Estimates from a network trained on simulations for possibly hypothetical materials.

We ran ML-DFT-r2SCAN on Cu2PtTe6 (space group No. 162) and found that its resistivity times mean free path along best axis is 12.9 ×10⁻¹⁶ Ω m².
When EuAsO4 (space group No. 88) is calculated with ML-DFT-r2SCAN, the highest phonon frequency is 863 cm-1.
We ran ML-DFT-r2SCAN on N3As2Sn2 (space group C2/m) and found that its elastic constant (C13) is 8 GPa.
We ran ML-r2SCAN+rVV10 shifted to the HSE06 gap on CaMg2Ge3S9 (space group No. 2) and found that its efficiency of an ideal solar cell 0.5 μm thick by direct absorption is 1.2 %.
We ran ML-DFT-HSE06 on a vacant C site in C6H2N2S2 (space group No. 2) (remark: further charges may be stable) and found that its transition level below conduction band (+1/0) is 2.83 eV.
When SrYAgO3 (space group No. 11) is calculated with ML-DFT-r2SCAN, the distance to the next conduction band is 0.82 eV.
We ran ML-r2SCAN+rVV10 on F-43m InP (110) with a Pm-3m HoMg (100) overlayer, lattice match 2 and found that its shortest distance across is 2.64 Å.
When Ti2AuAl3 (space group No. 194) is calculated with ML-DFT-r2SCAN, the daylight through a 10 nm film is 24.1 %.
When Sr2La3Ni30As20 (space group No. 143) is calculated with ML-DFT-r2SCAN, the unscreened plasma energy of free electrons is 2.09 eV.
When Ti4CoGe3 (space group P4/mmm) is calculated with ML-DFT-r2SCAN, the reflectance (dip in reflectance) is 46.4 %.
We ran ML-DFT-r2SCAN on Nb5B3 (space group No. 63) and found that its longitudinal sound speed is 7.47 km/s.
When CrTa2C2 (space group No. 15) is calculated with ML-DFT-r2SCAN, the Young's modulus is 355 GPa.
When MgHg2Se3 (space group No. 44) is calculated with ML-r2SCAN+SOC, the r2SCAN gap with the coupling is 0.42 eV.
When Sr3PdN (space group No. 12) is calculated with ML-DFT-r2SCAN, the permittivity at 633 nm (ε2) is 9.5.
When V4MoCr3 (space group No. 47) is calculated with ML-DFT-r2SCAN, the reflectance (dip in reflectance) is 52.8 %.
We ran ML-DFT-r2SCAN on Y2Pt4Ge3As (space group No. 115) and found that its interband ε2 (2 eV) is 14.1.